# ML estimates for possibly hypothetical materials

Task: estimate the ML-r2SCAN+rVV10 result for the (010) surface of TeSF16 in F222.
Answer: ionization energy 10.19 eV

Task: estimate the ML-r2SCAN+rVV10 result for a (210)-oriented surface of BeAl$_{4}$Te$_{7}$ in C2.
Answer: ionization energy 5.58 eV

Task: estimate the ML-r²SCAN result for a (11-20)-oriented surface of MgPt$_{7}$Br$_{12}$ in R-3.
Answer: ionization energy 6.01 eV

Task: estimate the ML-r²SCAN result for a (0001)-oriented surface of A-Nd$_{2}$O$_{3}$ (remark: 4f levels left out).
Answer: ionization energy 6.04 eV

Task: estimate the ML-r²SCAN result for a (11-20)-oriented surface of Y$_{3}$AlS$_{4}$O$_{2}$ in P3m1.
Answer: ionization energy 5.46 eV

Q: What does ML-r²SCAN give for a (110)-oriented surface of ErInSi$_{2}$O$_{7}$ in Fd-3m (remark: 4f levels left out)?
A: The ionization energy is 5.98 eV.

Task: estimate the ML-r²SCAN result for the (010) surface of Ag3ScGeO5 in Cc.
Answer: ionization energy 5.68 eV

Q: What does ML-r2SCAN+rVV10 give for a (100)-oriented surface of La$_{6}$CuW$_{2}$O$_{13}$Cl$_{5}$ in P-1?
A: The ionization energy is 5.00 eV.

Task: estimate the ML-r2SCAN+rVV10 result for a (0001)-oriented surface of SnCsAsTe in R3m.
Answer: ionization energy 2.46 eV

Q: What does ML-r²SCAN give for a (001)-oriented surface of K$_{3}$AsTe$_{3}$ in C2/m?
A: The ionization energy is 4.15 eV.

Q: What does ML-r²SCAN give for the (01-12) surface of Ra3Ge2O6 in R-3c?
A: The ionization energy is 3.52 eV.

Task: estimate the ML-r2SCAN+U+rVV10 result for a (110)-oriented surface of CaGeS$_{3}$ in C2/c.
Answer: ionization energy 6.23 eV

Task: estimate the ML-r2SCAN+D4 result for a (001)-oriented surface of LuSbS$_{3}$ in P2$_{1}$/m.
Answer: ionization energy 5.96 eV

Task: estimate the ML-r²SCAN result for a (100)-oriented surface of Ag$_{3}$PO$_{4}$ in P-43n.
Answer: ionization energy 5.96 eV

Q: What does ML-r2SCAN+rVV10 give for a (103)-oriented surface of Hf$_{2}$CoIrSb$_{2}$ in I-42d?
A: The ionization energy is 4.14 eV.

Task: estimate the ML-r²SCAN result for the (010) surface of Cs2Pt3Se4 in Fmmm.
Answer: ionization energy 3.43 eV

Task: estimate the ML-r2SCAN+rVV10 result for a (10-11)-oriented surface of Na$_{2}$CaO$_{2}$ in P-3m1.
Answer: ionization energy 3.30 eV

Task: estimate the ML-r2SCAN+D4 result for the (103) surface of Ba8PdPtS6 in I4/mmm.
Answer: ionization energy 2.94 eV

Q: What does ML-r²SCAN give for a (010)-oriented surface of YGeO$_{3}$ in Pnma?
A: The ionization energy is 5.75 eV.

Task: estimate the ML-r²SCAN result for a (10-14)-oriented surface of KRbBe$_{4}$Al$_{14}$V$_{4}$O$_{36}$ in R-3m.
Answer: ionization energy 5.92 eV

Q: What does ML-r²SCAN give for a (02-21)-oriented surface of LiNaCu$_{6}$S$_{4}$ in R-3m?
A: The ionization energy is 4.59 eV.

Task: estimate the ML-r²SCAN result for the (100) surface of AgRhO2 in P21/m.
Answer: ionization energy 4.78 eV

Q: What does ML-r²SCAN give for a (11-1)-oriented surface of BaHgF$_{4}$ in P2$_{1}$/c?
A: The ionization energy is 7.15 eV.

Q: What does ML-r²SCAN give for the (100) surface of LaTiSbS6 in Pnma?
A: The ionization energy is 5.98 eV.

Q: What does ML-r2SCAN+rVV10 give for the (11-1) surface of Mg2Zn2SSe3 in C2?
A: The ionization energy is 6.32 eV.

Q: What does ML-r²SCAN give for the (001) surface of Ra3La3YO9 in P2/m?
A: The ionization energy is 3.60 eV.

Q: What does ML-r²SCAN give for a (01-12)-oriented surface of BaPdF$_{6}$ in R-3?
A: The ionization energy is 8.75 eV.

Q: What does ML-r2SCAN+rVV10 give for a (001)-oriented surface of K$_{2}$ZnCl$_{4}$ in Pnma?
A: The ionization energy is 6.83 eV.

Task: estimate the ML-r²SCAN result for a (001)-oriented surface of Na$_{2}$MgTa$_{4}$O$_{8}$ in P2/m.
Answer: ionization energy 2.03 eV

Task: estimate the ML-r2SCAN+U result for a (10-10)-oriented surface of MnFe$_{2}$O$_{4}$ in R-3.
Answer: ionization energy 5.54 eV

Q: What does ML-r2SCAN+U give for a (111)-oriented surface of K$_{3}$Ta$_{2}$MoO$_{9}$ in C2/m?
A: The ionization energy is 4.28 eV.

Task: estimate the ML-r²SCAN result for a (001)-oriented surface of Cu$_{2}$MgSnTe$_{4}$ in I-42m.
Answer: ionization energy 4.99 eV